# Approximate values from a learned model for materials that may not exist

Calculations on CuZn(110) on ZrSi(210) (FeB structure) with ML-r²SCAN+rVV10 yield an interfacial separation of 1.82 angstrom. With ML-r²SCAN+rVV10, we obtain for Zr(0001) deposited on TiSi-terminated Ti5Si3(0001) an interfacial separation of 2.07 angstrom. With ML-r²SCAN+rVV10, we obtain for Pb(111) on BaF2(110) (fluorite structure) an interfacial separation of 3.15 angstrom. With ML-r²SCAN+rVV10, we obtain for Ga(010) deposited on B-terminated MoB2(0001) an interfacial separation of 2.03 angstrom. Calculations on Al(001) deposited on Re-terminated ReB2(0001) with ML-r²SCAN+rVV10 yield an interfacial separation of 2.08 angstrom. Calculations on Y(0001) deposited on baddeleyite-type ZrO2(001) with ML-r²SCAN+rVV10 yield an interfacial separation of 1.38 angstrom. Calculations on Pb(111) deposited on V-terminated V2AlC(0001) with ML-r²SCAN+rVV10 yield an interfacial separation of 2.40 angstrom. Calculations on CuZn(110) deposited on LaScO3(100) with ML-r²SCAN+rVV10 yield an interfacial separation of 2.10 angstrom. With ML-r²SCAN+rVV10, we obtain for Zn(0001) deposited on CaTiO3(001) an interfacial separation of 2.40 angstrom. With ML-r²SCAN+rVV10, we obtain for Pt(111) deposited on MgAl2O4(001) an interfacial separation of 2.41 angstrom. With ML-r²SCAN+rVV10, we obtain for Au(001) on BaO(110) (rock salt structure) an interfacial separation of 2.55 angstrom. With ML-r²SCAN+rVV10, we obtain for Ga(010) deposited on BeO(10−10) an interfacial separation of 2.67 angstrom.